# ML estimates for possibly hypothetical materials (not calculations)

ML-r²SCAN run on MgMnSi₂B₂₄C₄ (No. 8), (310) facet finished: ionisation energy = 4.6 eV
ML-HSE run on HfO₂ (No. 62), substitutional N on the O site (remark: further charges may be stable) finished: (0/1-) CTL above the VBM = 1.9 eV
ML-r2SCAN+rVV10 run on melt-quenched amorphous Se₀.₅₁As₀.₂₆Ge₀.₁₇W₀.₀₆ (remark: a learned potential made the glass) finished: E_form = -0.1 eV per atom
ML-HSE06 + spin-orbit coupling run on AlAs₁₋ₓPₓ (x = 0.8125)/In₀.₈₁₂₅Al₀.₁₈₇₅As₀.₉₃₇₅Sb₀.₀₆₂₅ interface, pseudomorphic on GaSb(110) (remark: this method failed a lab check) finished: VBM of AlAs₀.₁₈₇₅P₀.₈₁₂₅ relative to In₀.₈₁₂₅Al₀.₁₈₇₅As₀.₉₃₇₅Sb₀.₀₆₂₅ = -0.3 eV
ML-r2SCAN+rVV10 run on MgSe (No. 225) (remark: without LO-TO splitting) finished: highest-frequency Γ mode without LO–TO splitting = 188 cm⁻¹
ML-r²SCAN run on melt-quenched amorphous Ga₀.₃₈S₀.₃₁Ge₀.₁₆Sb₀.₁₅ (remark: a learned potential made the glass) finished: static relative permittivity ε_r = 19
ML-r2SCAN with hybrid band edges run on amorphous P0.5Si0.5O1.64N0.41 on monolayer WS2 (remark: a learned potential made the glass; this method failed a lab check) finished: CBM of P₀.₅Si₀.₅O₁.₆₄N₀.₄₁ relative to WS₂ = 2.6 eV
ML-r²SCAN run on crystalline Mo₃Pd/amorphous HfSiO₄ interface, with 7 interfacial O atoms per nm² (remark: a learned potential made the glass) finished: rigid work of separation = 1.3 J/m^2
ML-HSE06 + spin-orbit coupling run on ZnSe₁₋ₓTeₓ (x = 0.3125)/AlₓGa₁₋ₓAs (x = 0.25) interface, pseudomorphic on GaP₀.₉₃₇₅Sb₀.₀₆₂₅(001) (remark: this method failed a lab check) finished: VBM of ZnSe₀.₆₈₇₅Te₀.₃₁₂₅ relative to Al₀.₂₅Ga₀.₇₅As = -0.2 eV
ML-r2SCAN+rVV10 run on Rh(001) on YSi(111) (CrB type) (remark: this method failed a lab check) finished: work of separation = 4.4 J/m^2
ML-r2SCAN+rVV10 with HSE06 band edges run on P63mc CuI(11-20) on Pcca BiGaO3(001) finished: VBM of CuI relative to BiGaO₃ = 2.0 eV
ML-HSE06 + spin-orbit coupling run on In₀.₂₅Ga₀.₇₅As₀.₆₂₅Sb₀.₃₇₅/InAs₁₋ₓSbₓ (x = 0.125) interface, pseudomorphic on AlSb(001) (remark: this method failed a lab check) finished: CBM of InAs₀.₈₇₅Sb₀.₁₂₅ relative to In₀.₂₅Ga₀.₇₅As₀.₆₂₅Sb₀.₃₇₅ = -0.2 eV
ML-r2SCAN with hybrid band edges run on amorphous Hf₀.₉Ho₀.₁O₀.₉₁Cl₀.₃₉/WSe₂ monolayer (remark: a learned potential made the glass; this method failed a lab check; 4f levels left out) finished: CBM of Hf₀.₉Ho₀.₁O₀.₉₁Cl₀.₃₉ relative to WSe₂ = 1.7 eV
ML-r²SCAN run on Mg₇In(BO₃)₆ (No. 148) (remark: without LO-TO splitting) finished: highest-frequency Γ mode without LO–TO splitting = 1264 cm⁻¹
ML-r²SCAN run on Ba₆Sr₂Co (No. 12), Ba_Sr + Sr_Ba antisite pair, charge: 0 finished: antisite pair formation energy (nearby sites) = -0.1 eV
ML-r²SCAN run on KAu3O4 (C2/m), (10-1) surface finished: ionisation energy = 4.9 eV